Q: What does ML-DFT (r2SCAN) give for SrZn3Au (I4mm)?
A: The luminous transmittance T_lum for a 10 nm thin film is 27.5 %.

Task: estimate the ML-DFT (r2SCAN) result for UBi8Sb4AsSe4 (C2/m).
Answer: luminous transmittance T_lum for a 10 nm thin film 15.4 %

Q: What does ML-DFT (r2SCAN) give for As2Bi2HfZr3 (P3m1)?
A: The luminous transmittance T_lum for a 10 nm thin film is 26.6 %.

Task: estimate the ML-DFT (r2SCAN) result for FeNb5Sc4 (P4/mmm).
Answer: luminous transmittance T_lum for a 10 nm thin film 23.3 %